# A fitted model's guesses for possibly hypothetical materials (not simulated directly)

| Formula | Symmetry | Theory | Ideal solar conversion efficiency of a 0.5 micron thick PV cell without phonon-assisted absorption [%] |
|---|---|---|---|
| Na8CaSnTeAs4 | Cm | ML-r2SCAN+rVV10 shifted to the HSE06 gap | 27 |